A fitted model's guesses for known or invented materials (not simulated directly).

With ML-r2SCAN meta-GGA, we obtain for K2TeO4 (Pbcn) an effective hole mass of 7.4 m₀. Calculations on InNb3O8 (P2_1/m) with ML-r2SCAN meta-GGA yield an effective hole mass of 2.81 m₀. Calculations on ordered RbI0.2Cl0.8 (P2_1) with ML-r2SCAN+rVV10 yield an effective hole mass of 4.3 m₀. Calculations on CaYAgS2Se (Cmcm) with ML-r2SCAN+rVV10 yield an effective hole mass of 0.91 m₀. Calculations on C7Li5O2Cl (P2_1) with ML-r2SCAN+rVV10 yield an effective hole mass of 3.8 m₀. Calculations on MnCrO2 (P-3m1) with ML-r2SCAN+U yield an effective hole mass of 2.61 m₀. Calculations on Fr2RbScF6 (Fm-3m) with ML-r2SCAN meta-GGA yield an effective hole mass of 12.4 m₀. Calculations on La2NiTiO6 (R-3) with ML-r2SCAN+U yield an effective hole mass of 2.62 m₀. Calculations on K4NaNb7Sb2O25 (R3) with ML-r2SCAN meta-GGA yield an effective hole mass of 7.3 m₀. With ML-r2SCAN+U+rVV10, we obtain for K2TlUBr6 (C2/m) an effective hole mass of 25.1 m₀. Calculations on SiAu(TeO3)2 (C2/c) with ML-r2SCAN meta-GGA yield an effective hole mass of 7.3 m₀. With ML-r2SCAN meta-GGA, we obtain for Sr3Be10Cd3O16 (P6322) an effective hole mass of 2.73 m₀. With ML-r2SCAN meta-GGA, we obtain for TlAlF4 (C2/c) an effective hole mass of 2.27 m₀. With ML-r2SCAN meta-GGA, we obtain for Ca2GaNbO6 (I4/m) an effective hole mass of 2.21 m₀. Calculations on Ir3SeBr4Cl3 (P3m1) with ML-r2SCAN+rVV10 yield an effective hole mass of 3.01 m₀. With ML-r2SCAN+rVV10, we obtain for C22H30ZnO10 (P-1) an effective hole mass of 11.0 m₀.